Predictions of a model fitted to DFT (not simulated directly)

[ML-r2SCAN+rVV10] YI2F [I4/m], (121) surface: surface energy = 0.18 J/m^2
[ML-r2SCAN+rVV10] a-P8Te69Se23 (at.%) (remark: a learned potential made the glass): formation energy E_f = 0.12 eV per atom
[ML-r2SCAN+rVV10 with HSE06 band edges] SrO-terminated SrTiO3(001)/Re(0001) interface: Schottky barrier height for electrons = 0.64 eV
[an ML model of a dielectric-dependent hybrid + spin-orbit coupling] Ba0.5Pb0.5SnO3/BaSn0.25Ti0.75O3 heterojunction on a (001) Ca0.5Pb0.5HfO3 substrate (remark: this method failed a lab check): hole barrier from Ba0.5Pb0.5SnO3 into BaSn0.25Ti0.75O3 = 0.00 eV
[ML-r2SCAN on a learned potential's paths] HfMgMnS4 [Imma, #74], Mg diffusing interstitially, ion charge: 1, path: the easiest: migration energy ΔE_m = 0.47 eV
[ML-r2SCAN+rVV10] glassy TeAlZrOxNy (Te:Al:Zr = 78:14:8, O:N = 36:64) (remark: a learned potential made the glass): mass density ρ_m = 4.92 g/cm^3
[ML-DFT (r2SCAN)] a-SiO2–Al2O3–La2O3 (70.1 mol% SiO2, 14.9 mol% Al2O3, 14.9 mol% La2O3) (remark: a learned potential made the glass): estimated band gap including tail states = 4.41 eV
[ML-r2SCAN+rVV10] amorphous Ta81Te14Hf5 oxide (remark: a learned potential made the glass): mass density ρ_m = 7.29 g/cm^3
[ML-r2SCAN+rVV10] amorphous Si77Fe15Nb8 oxynitride with 58% N (remark: a learned potential made the glass): formation energy E_f = -1.68 eV per atom
[ML-DFT (r2SCAN)] Fe57Nb18Ta13Si12 metallic glass (at.%) (remark: a learned potential made the glass): mass density ρ_m = 9.14 g/cm^3
[ML-r2SCAN+rVV10] Mo2SSe3 [P3m1, #156], temperature: 300 K: lattice contribution to thermal conductivity in the isotopically pure limit = 42 W m⁻¹ K⁻¹
[ML-hybrid DFT (HSE06)] CsNa2O4Tc(103) surface [I-42m, #121], from the bulk band edges: ionization potential = 3.76 eV
[ML-hybrid DFT (HSE06)] RuTe2(010) surface [Pnnm, #58], from the bulk band edges: ionization potential = 4.92 eV
[ML-DFT (r2SCAN)] K2Se3 [Cmce], (001) surface, from the bulk band edges: ionization potential = 4.09 eV
[ML-r2SCAN+D4] C3GaHo3(201) surface [Pmma, #51]: surface energy = 1.39 J/m^2
[ML-DFT (r2SCAN)] CoCuNi [P-3m1, #164]: estimated energy band gap = 0.00 eV
[ML-r2SCAN+rVV10 with HSE06 band edges] single-layer MoTe2 supported on Ni(111) (remark: this method failed a lab check): Schottky barrier height for electrons = 0.71 eV
[ML-DFT (r2SCAN)] K2O7PbTa2 [I4/mmm, #139]: hole eff. mass = 1.73 m0
[ML-r2SCAN+rVV10] a-Al2O3–Ta2O5–ZrO2 (76 mol% Al2O3, 16.3 mol% Ta2O5, 7.7 mol% ZrO2) (remark: a learned potential made the glass): Young's modulus E = 148 GPa
[ML-r2SCAN with HSE06 band edges] LuNbO4 [C2/c, #15], vanadium-on-Nb substitution, under the most favorable growth conditions for the defect (remark: further charges may be stable): defect formation enthalpy with the Fermi energy at midgap = -0.01 eV
[ML-DFT (r2SCAN)] Th2TaNbN6 [P21/c]: estimated energy band gap = 1.07 eV
[ML-DFT (r2SCAN)] Cl3Ga2ITe2 [Ibam, #72]: estimated energy band gap = 1.35 eV
[ML-DFT (r2SCAN)] InMg2Pt5(121) surface [Pbam, #55]: surface energy = 1.53 J/m^2
[ML-r2SCAN+U] O6RaSrTi2(201) surface [P4/mmm, #123]: surface energy = 1.12 J/m^2